Estimates from a network trained on simulations for known or invented materials (not calculations):

[ML-r2SCAN] Mg9Nb2O9 [Cmc2_1, no. 36]: room-temperature resistivity = 40.4 μΩ·cm
[ML-r2SCAN] ScPd3 [Pm-3m]: room-temperature resistivity = 10.5 μΩ·cm
[ML-r2SCAN] Dy2Pt2Sb [P4/mbm, no. 127]: room-temperature resistivity = 35.8 μΩ·cm
[ML-r2SCAN] CaSn2 [P6_3/mmc, no. 194]: room-temperature resistivity = 42.6 μΩ·cm